ML-r2SCAN+rVV10 gives monolayer SnSe on Cu3Au(111) an ideal work of separation (unrelaxed) of 1.01 J/m².
ML-r2SCAN+rVV10 gives MoSe2 monolayer/Zr (0001) an ideal work of separation (unrelaxed) of 2.21 J/m².
ML-r2SCAN+rVV10 gives HfS2 monolayer/Td-WTe2 an ideal work of separation (unrelaxed) of 0.25 J/m².
ML-r2SCAN+rVV10 gives antimonene monolayer/Au (100) an ideal work of separation (unrelaxed) of 1.07 J/m².